crystal & space group & system & method & isotopically pure κ$_{ph}$ [W/m-K] \\
\hline
TiC$_4$O$_8$ & C2/m & at T = 300 K & ML-r2SCAN+U & 4 \\